A fitted model's guesses for known or invented materials:

formula	theory	φBn [eV]
interface between Sb(0001) and orthorhombic perovskite-structured CaTiO3(001)	ML-r²SCAN+rVV10 with HSE06 band edges	0.86